ML-r2SCAN meta-GGA predicts that Ba21In2Ge12N10 (space group P-3m1) has a predicted band gap Eg of 0.00 eV.
ML-r²SCAN+rVV10 gives TmMn7Ge2Sb14 (space group Fdd2) a heat of formation of -0.12 eV per atom.
ML-HSE06 hybrid DFT predicts that Na3InCl6 (space group P-31c) has a high-frequency dielectric constant of 2.54.
ML-r2SCAN meta-GGA gives Mg2Be4Al6In3Pd8 (space group R-3) a bulk elastic modulus of 117 GPa.
ML-r²SCAN+D3 predicts that Ga16As32Se10S42 glass (at.%) (remark: a learned potential made the glass) has a formation energy per atom of -0.26 eV per atom.
ML-r²SCAN+rVV10 with HSE06 band edges gives the Ru (0001)/monolayer WSSe (Se side down) junction (remark: this method failed a lab check) a φBn of 0.98 eV.
ML-r²SCAN+rVV10 gives the Cu (110)/monolayer MoSi2N4 junction a rigid work of separation of 0.52 J/m2.
ML-r²SCAN+rVV10 predicts that CdGa4HgTe2Se6 (space group P321) has a heat of formation of -0.56 eV per atom.
ML-r2SCAN meta-GGA gives YNb(PO4)2(SO4) (space group Cc) a heat of formation of -2.55 eV per atom.
ML-r2SCAN meta-GGA predicts that CaCoAgSi (space group P4/nmm) has a ħω_p of 4.26 eV.
ML-r²SCAN+D3 predicts that Ge23Si17Se29S31 glass (at.%) (remark: a learned potential made the glass) has a predicted electronic gap not counting tail states of 2.11 eV.
ML-r²SCAN+rVV10 with HSE06 band edges predicts that P42/mnm MoO2(101) on P3121 GaAsO4(01-12) (remark: this method failed a lab check) has a φBn of 1.05 eV.